Estimates for ideal, clean interfaces

Task: estimate the estimated r2SCAN+rVV10 result for a film of Pd$_{16}$S$_7$(110) [I-43m] on AlSb(110) [F-43m] (remark: this method failed a lab check: work of separation).
Answer: work of separation W$_{sep}$ 2.3 J m-2

Q: What does estimated r2SCAN+rVV10 give for a film of SrHBr(001) [P4/nmm] on ScPO$_4$(110) [I4$_1$/amd]?
A: The work of separation W$_{sep}$ is 0.27 J m-2.

Task: estimate the estimated r2SCAN+rVV10 result for a film of Mo$_2$C(010) [Pbcn] on KrF$_2$(101) [I4/mmm] (remark: this method failed a lab check: work of separation).
Answer: work of separation W$_{sep}$ 5.24 J m-2

Task: estimate the estimated r2SCAN+rVV10 result for Pnma TiB(101) on Im-3m W(111).
Answer: work of separation W$_{sep}$ 4.9 J m-2

Task: estimate the estimated r2SCAN+rVV10 result for P63/mmc Al5C3N(0001) on Fd-3m Ge(100).
Answer: work of separation W$_{sep}$ 0.89 J m-2

Q: What does estimated r2SCAN+rVV10 give for a film of K(110) [Im-3m] on Mo(111) [Im-3m]?
A: The work of separation W$_{sep}$ is 1.06 J m-2.

Task: estimate the estimated r2SCAN+rVV10 result for a film of ThN(100) [Fm-3m] on Sn(101) [I4$_1$/amd].
Answer: work of separation W$_{sep}$ 1.69 J m-2

Q: What does estimated r2SCAN+rVV10 give for a film of BaTiO$_3$(11-20) [R3m] on Ca$_3$AsN(100) [Pnma]?
A: The work of separation W$_{sep}$ is 0.95 J m-2.